Surrogate-model predictions

| Compound | Method | Remark | Work of separation [J/m²] |
|---|---|---|---|
| LaMg(110) grown on MgO2H2(0001) | ML-estimated r2SCAN+rVV10 | this method failed a lab check: work of separation | 0.7 |
| Bi(01-12) grown on YOF(0001) | ML-estimated r2SCAN+rVV10 | this method failed a lab check: work of separation | 0.2 |
| P-3m1 SnSe2(0001) on Pnma BaCO3(100) | ML-estimated r2SCAN+rVV10 | - | 0.3 |
| Al(111) grown on KSnAs(10-10) | ML-estimated r2SCAN+rVV10 | this method failed a lab check: work of separation | 0.6 |
| Ga(001) grown on Ti3B4(001) | ML-estimated r2SCAN+rVV10 | - | 2.9 |
| NbSe2(0001) grown on Y2C(10-14) | ML-estimated r2SCAN+rVV10 | - | 2 |
| YH2(111) grown on Yb(111) | ML-estimated r2SCAN+rVV10 | - | 1.6 |
| Fm-3m Ni(100) on Cmcm TiSi2(021) | ML-estimated r2SCAN+rVV10 | - | 4.5 |
| LuMg(110) grown on Ta3N5(001) | ML-estimated r2SCAN+rVV10 | this method failed a lab check: work of separation | 3.1 |
| Pm-3m LaB6(111) on Pm-3m SrMg(111) | ML-estimated r2SCAN+rVV10 | - | 1.8 |
| Fm-3m Xe(111) on R-3m RbSmS2(0001) | ML-estimated r2SCAN+rVV10 | - | 0.1 |
| LaCuO3(01-12) grown on CaGeN2(100) | ML-estimated r2SCAN+rVV10 | this method failed a lab check: work of separation | 2.9 |
| K3OI(110) grown on cubic GeTe(110) | ML-estimated r2SCAN+rVV10 | - | 0.3 |
| Pm-3m LaSn3(100) on Fm-3m TaN(100) | ML-estimated r2SCAN+rVV10 | - | 1.5 |
| Th(100) grown on Ca3V2O8(11-2) | ML-estimated r2SCAN+rVV10 | this method failed a lab check: work of separation | 1.8 |
| P4/mbm Hf3Si2(100) on P-421c Pd4S(110) | ML-estimated r2SCAN+rVV10 | - | 5.3 |
| Tb(10-11) grown on hexagonal BN(0001) | ML-estimated r2SCAN+rVV10 | this method failed a lab check: work of separation | 0.6 |
| Pm-3m MgAu(100) on R-3m Bi(01-12) | ML-estimated r2SCAN+rVV10 | - | 1.4 |
| P42/mnm IrO2(101) on Cmcm TaB(001) | ML-estimated r2SCAN+rVV10 | - | 4.3 |
| P6/mmm ThNi2(10-11) on Fm-3m LiBr(100) | ML-estimated r2SCAN+rVV10 | this method failed a lab check: work of separation | 0.6 |
| RuAl(110) on Zr-ended CaZrO3(010) (orthorhombic perovskite structure) | ML-estimated r2SCAN+rVV10 | this method failed a lab check: a work of adhesion's change between two substrates | 1.6 |
| NaCl(100) grown on LaCuOS(101) | ML-estimated r2SCAN+rVV10 | - | 0.5 |
| R-3m Ca2PI(0001) on P-3m1 Ge2As2Te5(0001) | ML-estimated r2SCAN+rVV10 | - | 0.2 |
| P63/mmc C(0001) on I-42d CuGaS2(101) | ML-estimated r2SCAN+rVV10 | this method failed a lab check: work of separation | 0.3 |